Within ML-r²SCAN, NiCu2Be3 (P4/m) is found to have a reflectivity for light of wavelength 633 nm of 59.5 %.
Zn$_4$Cr$_4$P$_5$ (P-3m1) was studied in ML-r²SCAN, where its reflectivity for light of wavelength 633 nm equals 44.0 %.
Ag8Ga (I4/mmm) was studied in ML-r²SCAN, where its reflectivity for light of wavelength 633 nm equals 90.8 %.
Within ML-r²SCAN, Zr$_{20}$Sn$_3$GeSe$_{12}$O$_4$ (C2) is found to have a reflectivity for light of wavelength 633 nm of 47.6 %.